Calculated results with some random noise added

| formula | symmetry | system | functional | remark | result |
|---|---|---|---|---|---|
| Hf0.5Zr0.5O2 in hafnia's polar orthorhombic form, with Hf and Zr in alternate (001) planes | - | La_Zr-W_Hf complex | approximate HSE06 | - | +2/+1 level, VBM-referenced 0.3 eV |
| zinc-blende ZnSe | F-43m | Li on Zn's site next to a vacancy of Zn | approximate HSE06 | Li_Zn–v_Zn can rearrange into a lower defect | (-2/-3) level measured from the valence band maximum 1.16 eV |
| α-Al2O3 | - | empty Al lattice site and the Zn_Al substitutional defect on neighbouring sites | approximate HSE06 | Zn_Al–v_Al(-4) may not be converged; Zn_Al–v_Al can rearrange into a lower defect | transition level above valence band (-3/-4) 2.09 eV |
| wurtzite GaN | - | N monovacancy and Ge at a site normally held by Ga side by side | approximate HSE06 | - | transition level above valence band (+2/+1) 2.78 eV |